Estimates from a network trained on simulations (not calculations)

We ran ML-r2SCAN with hybrid band edges on an amorphous BeNbO4/WS2 monolayer gate stack (remark: a learned potential made the glass; this method failed a lab check) and found that its ΔEc (BeNbO4 relative to WS2) is 0.51 eV.

We ran ML-r2SCAN with hybrid band edges on an amorphous Zr0.8Hf0.2O1.45N0.36/Ga2AsP gate stack (remark: a learned potential made the glass; this method failed a lab check) and found that its ΔEc (Zr0.8Hf0.2O1.45N0.36 relative to Ga2AsP) is 0.75 eV.

When an amorphous Si0.7Sn0.3O2/MoTe2 monolayer gate stack is calculated with ML-r2SCAN with hybrid band edges (remark: a learned potential made the glass; this method failed a lab check), the ΔEc (Si0.7Sn0.3O2 relative to MoTe2) is 0.40 eV.

We ran ML-r2SCAN with hybrid band edges on amorphous Ge0.7Si0.3O2 on GaAs (remark: a learned potential made the glass; this method failed a lab check) and found that its ΔEc (Ge0.7Si0.3O2 relative to GaAs) is 1.60 eV.

We ran ML-r2SCAN with hybrid band edges on an amorphous Sr0.6Zr0.4O1.4/GaN gate stack (remark: a learned potential made the glass; this method failed a lab check) and found that its ΔEc (Sr0.6Zr0.4O1.4 relative to GaN) is 1.67 eV.

When an amorphous TiO1.22N0.52/MoS2 monolayer gate stack is calculated with ML-r2SCAN with hybrid band edges (remark: a learned potential made the glass; this method failed a lab check), the ΔEc (Ti1O1.22N0.52 relative to MoS2) is 0.32 eV.

When amorphous Er1O1.09N0.27 on monolayer MoS2 is calculated with ML-r2SCAN with hybrid band edges (remark: a learned potential made the glass; this method failed a lab check; 4f levels left out), the ΔEc (Er1O1.09N0.27 relative to MoS2) is 2.76 eV.

We ran ML-r2SCAN with hybrid band edges on an amorphous SiO1.45N0.36/MoTe2 monolayer gate stack (remark: a learned potential made the glass; this method failed a lab check) and found that its ΔEc (Si1O1.45N0.36 relative to MoTe2) is 2.18 eV.

We ran ML-r2SCAN with hybrid band edges on an amorphous Tb0.7La0.3O1.5/GaN gate stack (remark: a learned potential made the glass; this method failed a lab check; 4f levels left out) and found that its ΔEc (Tb0.7La0.3O1.5 relative to GaN) is 1.44 eV.

When an amorphous Ca0.8Nb0.2O1.11N0.12/InP gate stack is calculated with ML-r2SCAN with hybrid band edges (remark: a learned potential made the glass; this method failed a lab check), the ΔEc (Ca0.8Nb0.2O1.11N0.12 relative to InP) is 2.09 eV.

We ran ML-r2SCAN with hybrid band edges on amorphous Mg0.8P0.2O1.3 on Si (remark: a learned potential made the glass; this method failed a lab check) and found that its ΔEc (Mg0.8P0.2O1.3 relative to Si) is 2.17 eV.

When an amorphous Sc0.7Tb0.3O1.5/GaAs gate stack is calculated with ML-r2SCAN with hybrid band edges (remark: a learned potential made the glass; this method failed a lab check; 4f levels left out), the ΔEc (Sc0.7Tb0.3O1.5 relative to GaAs) is 1.97 eV.

When amorphous Y0.6Ta0.4O1.9 on GaP is calculated with ML-r2SCAN with hybrid band edges (remark: a learned potential made the glass; this method failed a lab check), the ΔEc (Y0.6Ta0.4O1.9 relative to GaP) is 1.15 eV.

We ran ML-r2SCAN with hybrid band edges on an amorphous La0.6Si0.4O1.46N0.16/SiGe gate stack (remark: a learned potential made the glass; this method failed a lab check) and found that its ΔEc (La0.6Si0.4O1.46N0.16 relative to SiGe) is 2.56 eV.

We ran ML-r2SCAN with hybrid band edges on an amorphous Ga0.6Ca0.4O1.11N0.12/GaN gate stack (remark: a learned potential made the glass; this method failed a lab check) and found that its ΔEc (Ga0.6Ca0.4O1.11N0.12 relative to GaN) is 0.70 eV.

We ran ML-r2SCAN with hybrid band edges on an amorphous Ti0.7Zr0.3O2/GaN gate stack (remark: a learned potential made the glass; this method failed a lab check) and found that its ΔEc (Ti0.7Zr0.3O2 relative to GaN) is 0.72 eV.

We ran ML-r2SCAN with hybrid band edges on an amorphous Zr0.6Si0.4O1.71N0.19/InAs gate stack (remark: a learned potential made the glass; this method failed a lab check) and found that its ΔEc (Zr0.6Si0.4O1.71N0.19 relative to InAs) is 3.27 eV.

We ran ML-r2SCAN with hybrid band edges on amorphous Zr0.6Al0.4O1.8 on InAs (remark: a learned potential made the glass; this method failed a lab check) and found that its ΔEc (Zr0.6Al0.4O1.8 relative to InAs) is 3.21 eV.

When amorphous Hf0.8B0.2O1.9 on InGaAs2 is calculated with ML-r2SCAN with hybrid band edges (remark: a learned potential made the glass; this method failed a lab check), the ΔEc (Hf0.8B0.2O1.9 relative to InGaAs2) is 3.09 eV.

We ran ML-r2SCAN with hybrid band edges on an amorphous Ta0.8Ca0.2O2.2/WSe2 monolayer gate stack (remark: a learned potential made the glass; this method failed a lab check) and found that its ΔEc (Ta0.8Ca0.2O2.2 relative to WSe2) is 0.72 eV.

When an amorphous Ga2O3/GaP gate stack is calculated with ML-r2SCAN with hybrid band edges (remark: a learned potential made the glass; this method failed a lab check), the ΔEc (Ga2O3 relative to GaP) is -0.52 eV.

When an amorphous Hf0.5Si0.5O1.71N0.19/GaN gate stack is calculated with ML-r2SCAN with hybrid band edges (remark: a learned potential made the glass; this method failed a lab check), the ΔEc (Hf0.5Si0.5O1.71N0.19 relative to GaN) is 2.67 eV.

We ran ML-r2SCAN with hybrid band edges on an amorphous La2Sn2O7/MoTe2 monolayer gate stack (remark: a learned potential made the glass; this method failed a lab check) and found that its ΔEc (La2Sn2O7 relative to MoTe2) is 0.90 eV.

We ran ML-r2SCAN with hybrid band edges on an amorphous Ti0.6Sc0.4O1.8/Si gate stack (remark: a learned potential made the glass; this method failed a lab check) and found that its ΔEc (Ti0.6Sc0.4O1.8 relative to Si) is 0.37 eV.

We ran ML-r2SCAN with hybrid band edges on an amorphous SnTe0.44N1.04/GaP gate stack (remark: a learned potential made the glass; this method failed a lab check) and found that its ΔEc (Sn1Te0.44N1.04 relative to GaP) is -0.06 eV.

When an amorphous Al2O3/InSb gate stack is calculated with ML-r2SCAN with hybrid band edges (remark: a learned potential made the glass; this method failed a lab check), the ΔEc (Al2O3 relative to InSb) is 3.38 eV.

We ran ML-r2SCAN with hybrid band edges on amorphous Al0.8La0.2O1.5 on InGaSb2 (remark: a learned potential made the glass; this method failed a lab check) and found that its ΔEc (Al0.8La0.2O1.5 relative to InGaSb2) is 3.17 eV.

We ran ML-r2SCAN with hybrid band edges on an amorphous ScO0.91N0.39/AlGaAs2 gate stack (remark: a learned potential made the glass; this method failed a lab check) and found that its ΔEc (Sc1O0.91N0.39 relative to AlGaAs2) is 0.77 eV.

We ran ML-r2SCAN with hybrid band edges on an amorphous Ta0.8Ti0.2O2.4/GaN gate stack (remark: a learned potential made the glass; this method failed a lab check) and found that its ΔEc (Ta0.8Ti0.2O2.4 relative to GaN) is 1.10 eV.

We ran ML-r2SCAN with hybrid band edges on an amorphous Ca0.6Hf0.4O1.4/GaN gate stack (remark: a learned potential made the glass; this method failed a lab check) and found that its ΔEc (Ca0.6Hf0.4O1.4 relative to GaN) is 1.63 eV.

We ran ML-r2SCAN with hybrid band edges on amorphous Si0.9Ti0.1O1.71N0.19 on monolayer WS2 (remark: a learned potential made the glass; this method failed a lab check) and found that its ΔEc (Si0.9Ti0.1O1.71N0.19 relative to WS2) is 1.70 eV.

When an amorphous Zr0.7Ta0.3O2.15/GaN gate stack is calculated with ML-r2SCAN with hybrid band edges (remark: a learned potential made the glass; this method failed a lab check), the ΔEc (Zr0.7Ta0.3O2.15 relative to GaN) is 1.31 eV.